## ThNi₂(0001)/HfTe₂(0001)
ML-r2SCAN+rVV10 results
remark: this method failed a lab check
separation work: 1.34 J m⁻²

## 4H-SiC–amorphous Lu₀.₉Nb₀.₁O₁.₆ interface
ML-r2SCAN with hybrid band edges results
remark: a learned potential made the glass; this method failed a lab check
electron barrier height: 0.08 eV

## Sr₆Y₄ScGa₅Sn₆ in R3m
ML-DFT (r2SCAN) results
bulk modulus K: 47.2 GPa

## RhCu on amorphous Al2O3
ML-DFT (r2SCAN) results
remark: a learned potential made the glass
rigid work of separation: 1.27 J m⁻²

## RbPt₄Sn₁₂ in Im3̄
ML-DFT (r2SCAN) results
ωp: 3.18 eV

## Ti3OsGe4Sb4 in P4/nmm
ML-DFT (r2SCAN) results
G: 83 GPa

## ZrRu₂ deposited on Ge(110)
ML-DFT (r2SCAN) results
specific interfacial energy: 0.25 J m⁻²

## amorphous SiO2/HfO2 with an oxide layer of 50% Eu and 50% Gd
ML-DFT (r2SCAN) results
remark: a learned potential made the glass; this method failed a lab check; the HfO2 is largely crystalline
ΔVth: -0.451 V

## CaTi₂O₅ in Pbam, Ni-for-Ti substitution (Ni_Ti), defect formation energy minimized over growth conditions
ML-r2SCAN with HSE06 band edges results
remark: further charges may be stable
midgap formation energy: 1.17 eV

## WZrO4 in Cmmm, at 300 K
ML-r2SCAN+U results
lattice thermal conductivity κl in the absence of isotopic disorder: 26.3 W/m·K

## P-43m Cu3TaS4(110) on P42/mnm TiO2(110)
ML-r2SCAN+rVV10 with HSE06 band edges results
valence-band offset (Cu₃TaS₄ minus TiO₂): 2.31 eV

## Pr₂O₂(SeO₄) in C2/c
ML-hybrid DFT (HSE06) results
remark: 4f levels left out
predicted band gap Eg: 5.21 eV